Machine-learning estimates, not calculations

Formula & Method & Remark & Work of separation [J/m²] \\
\hline
Pm-3m TiRu(110) on Fd-3m LuIr2(110) & surrogate r²SCAN+rVV10 & - & 4.9 \\
gold(111) on zirconium monotelluride (11$\bar{2}$0) & surrogate r²SCAN+rVV10 & - & 1.8 \\
Ce(001) on GeO2(100) (rutile structure) & surrogate r²SCAN+rVV10 & this method failed a lab check: a work of adhesion's change between two substrates & 4.2 \\
hexagonal cobalt(10$\bar{1}$0) on nickel monosilicide (011) & surrogate r²SCAN+rVV10 & - & 3.5 \\
potassium peroxide (110) on cadmium telluride (100) & surrogate r²SCAN+rVV10 & - & 0.6 \\
scandium disilicate (010) on CuPN$_{2}$(110) & surrogate r²SCAN+rVV10 & - & 1.1 \\
FeNi$_{3}$(111) on tantalum disilicide (0001) & surrogate r²SCAN+rVV10 & - & 4.6 \\
P63/mcm Zr5Al3C(10-10) on Fd-3m LaRu2(100) & surrogate r²SCAN+rVV10 & - & 3.5 \\
Cu$_{3}$Al(100) on beryllium sulfide (110) & surrogate r²SCAN+rVV10 & this method failed a lab check: work of separation & 0.7 \\
thallium(0001)/zirconium nitride (110) (rock salt structure) stack & surrogate r²SCAN+rVV10 & this method has passed no lab check, and failed one on pairs that react & 1.6 \\
Pd$_{3}$Sn(100) on trinickel diselenide (11$\bar{2}$0) & surrogate r²SCAN+rVV10 & - & 3.2 \\
Pm-3m KZnF3(110) on F-43m CdS(110) & surrogate r²SCAN+rVV10 & - & 0.9 \\
P63/mmc Sr(10-11) on I4/m Ti4O5(100) & surrogate r²SCAN+rVV10 & - & 1.5 \\
YGa$_{2}$(10$\bar{1}$1) on erbium antimonide (100) & surrogate r²SCAN+rVV10 & - & 1.3 \\
Nb$_{3}$Al$_{2}$C(110) on ScAlN$_{2}$(110) [wurtzite (10-10)] & surrogate r²SCAN+rVV10 & this method failed a lab check: work of separation & 2.7 \\
strontium stannate (001) on cobalt chromite (110) & surrogate r²SCAN+rVV10 & - & 2.9 \\
ScRh$_{3}$(100) on Ti$_{2}$AlC(0001) & surrogate r²SCAN+rVV10 & - & 6 \\
rhombohedral barium titanate (11$\bar{2}$0) on InGaAs$_{2}$(100) [zincblende (110)] & surrogate r²SCAN+rVV10 & - & 1.1 \\
yttrium diboride (11$\bar{2}$0) on nickel subsulfide (01$\bar{1}$2) & surrogate r²SCAN+rVV10 & - & 4 \\
Cr(110) on BaF2(110) (fluorite structure) & surrogate r²SCAN+rVV10 & this method failed a lab check: a work of adhesion's change between two substrates & 0.6 \\
iridium oxide (110) on SrTiN$_{2}$(001) & surrogate r²SCAN+rVV10 & this method failed a lab check: work of separation & 1.6 \\
AlInAs$_{2}$(001) [zincblende (100)] on zinc selenide (110) & surrogate r²SCAN+rVV10 & - & 0.5 \\
Ir$_{3}$Si(001) on titanium monosilicide (110) & surrogate r²SCAN+rVV10 & - & 4.7 \\
trititanium aluminide (0001) on neodymium monoselenide (100) & surrogate r²SCAN+rVV10 & - & 2 \\
P212121 BaGeO3(001) on Pbca PdS2(001) & surrogate r²SCAN+rVV10 & - & 0.4 \\
Fm-3m HfB12(100) on Cmc21 Ca3Ti2O7(100) & surrogate r²SCAN+rVV10 & this method failed a lab check: work of separation & 2.3 \\
lanthanum phosphide (100) on calcium hydride iodide (001) & surrogate r²SCAN+rVV10 & - & 0.2 \\
nickel fluoride (101) on zinc telluride (110) & surrogate r²SCAN+rVV10 & - & 0.3 \\
yttrium tetraboride (110) on lead(111) & surrogate r²SCAN+rVV10 & - & 1.8 \\
calcium(001)/Mo-terminated trimolybdenum silicide (110) (A15 structure) stack & surrogate r²SCAN+rVV10 & this method has passed no lab check, and failed one on pairs that react & 2.3 \\
scandium antimonide (100) on dicalcium silicide (011) & surrogate r²SCAN+rVV10 & this method failed a lab check: work of separation & 0.9 \\
Pm-3m PrB6(111) on P6222 TaGe2(0001) & surrogate r²SCAN+rVV10 & - & 2.3 \\